Machine-learned estimates follow: all values approximate what the named method would give, and none is a calculation or measurement. Some random noise has been added.

The pair dissociation energy (energy needed to split the neutral pair into isolated neutral defects) obtained with surrogate HSE06 for the 1NN complex of Ag on a host lattice site with B at a site normally held by Ge in germanium is about -0.18 eV.
We consider the Nb-on-Ge substitution as a nearest neighbour of an extra Zr atom between lattice sites in Ge, for which the surrogate HSE06 binding energy (drop in energy from two distant neutral defects to one neutral pair) is 1.6 eV.
Estimated total binding energy (energy released on assembling the neutral cluster from isolated neutral defects) for the N3GaV cluster in silicon (surrogate HSE06): 8.6 eV.
For a system consisting of Ga occupying one Ge site with the Au_Si substitutional defect as its nearest neighbour in SiGe, ordered as zinc blende (the real alloy is random), the surrogate HSE06 neutral complex binding energy is about 0.77 eV.
Question: For vanadium occupying one Si site and an interstitial Sc atom on neighbouring sites in SiGe, ordered as zinc blende (the real alloy is random), what is the pairing energy (isolated neutral defects minus neutral pair, positive if bound) in surrogate HSE06? Answer: about 1.29 eV.
Within surrogate HSE06, the overall binding energy for the vacancy-centred GeBV cluster in Si (remark: all defects neutral) comes to about 0.8 eV.
For a system consisting of SiGe containing the C interstitial and Fe at a site normally held by Ge as nearest neighbours, the surrogate HSE06 complex binding energy (sum of the two neutral formation energies minus that of the neutral pair) is 1.9 eV.
Surrogate HSE06 | germanium with a single Co interstitial sitting right next to Bi on a host lattice site (remark: all defects neutral) | binding energy | about 0.55 eV
At the surrogate HSE06 level, the neutral-state binding energy for a pair of adjacent defects in germanium comprising the Sr-on-Ge substitution and O on the Ge sublattice is about 3.4 eV.
With surrogate HSE06, the binding energy (separated minus paired, all defects neutral) for one Fe atom in an interstitial position directly beside Sr at a site normally held by Ge in germanium is 2.47 eV.
Within surrogate HSE06, the pairing energy (isolated neutral defects minus neutral pair, positive if bound) for a single Al atom replacing Si adjacent to a single Hf atom replacing Si in Si (Fd-3m) comes to 0.0 eV.
The table lists the surrogate HSE06 binding energy (neutral pair relative to its separate neutral parts, positive if bound) for a complex of substitutional Co on the Si site and substitutional Co on the Ge site at nearest-neighbour separation in SiGe (F-43m) as 0.6 eV.
The table lists the surrogate HSE06 binding energy (energy released when two neutral defects form a neutral pair) for Mn on the Ge sublattice immediately neighbouring S on the Ge sublattice in SiGe, ordered as zinc blende (the real alloy is random) as 1.7 eV.
The association energy (energy released on pairing, with all species neutral) obtained with surrogate HSE06 for a complex of an extra vanadium atom between lattice sites and a substitutional Al atom at nearest-neighbour separation in germanium is about 1.65 eV.
For the nearest-neighbour pair of one O atom in place of a host Ge atom and Al at a site normally held by Ge in Ge (remark: all defects neutral), we find the surrogate HSE06 binding energy to be 1.5 eV.
The surrogate HSE06 value of the complex binding energy (sum of the two neutral formation energies minus that of the neutral pair) for germanium with a substitutional Ta atom sitting right next to substitutional Fe on the Ge site is 2.1 eV.
In the case of the Ca-on-Si substitution directly beside one Fe atom in an interstitial position in Si (Fd-3m), the binding energy (neutral pair relative to its separate neutral parts, positive if bound) from surrogate HSE06 is 2.13 eV.
